Machine-learning estimates, not calculations

compound & theory & remark & work of separation [J/m²] \\
\hline
NiAl(110) on YAlO3(001) (orthorhombic perovskite structure) & surrogate r2SCAN+rVV10 & this method failed a lab check: a work of adhesion's change between two substrates & 1.71 \\
SrPd2(111) deposited on rhombohedral Ga2O3(01-12) & surrogate r2SCAN+rVV10 & this method failed a lab check: work of separation & 1.56 \\
I4/mmm NbGa3(001) on Pm-3m FeNi3(110) & surrogate r2SCAN+rVV10 & - & 4.11 \\
SrGa4(112) deposited on LaRu2(100) & surrogate r2SCAN+rVV10 & - & 2.43 \\
Fm-3m ScAs(100) on P42/n Zr3Ge(100) & surrogate r2SCAN+rVV10 & - & 2.21 \\
TiGa3(001) deposited on SrTe(100) & surrogate r2SCAN+rVV10 & this method failed a lab check: work of separation & 0.75 \\
Mo(100) deposited on Hf5Al3N(10-10) & surrogate r2SCAN+rVV10 & - & 4.4 \\
Ta2C(01-11) deposited on ScGe(010) & surrogate r2SCAN+rVV10 & - & 2.53 \\
CoPt(100) deposited on CuGaS2(110) & surrogate r2SCAN+rVV10 & this method failed a lab check: work of separation & 2.32 \\
Sb(0001) deposited on Y4C5(010) & surrogate r2SCAN+rVV10 & - & 1.31 \\
Cr(110) bonded to Pd-terminated PdCoO2(0001) (delafossite type) & surrogate r2SCAN+rVV10 & this method has passed no lab check, and failed one on pairs that react & 5.64 \\
PdAs2(110) deposited on RbNdS2(10-14) & surrogate r2SCAN+rVV10 & this method failed a lab check: work of separation & 0.54 \\